A fitted model's guesses (not first-principles results)

Compound	Space group	Theory	vib. free energy (1000 K) [meV per atom]
manganese phosphide	P213, #198	ML-r2SCAN	-267
PbCrF4 (lead chromium fluoride)	I4/mcm, #140	ML-r2SCAN+U	-361
Ca2Nb2Ag2WSeO12	P1, #1	ML-r2SCAN+U	-262
KAgF3	R3	ML-r2SCAN	-396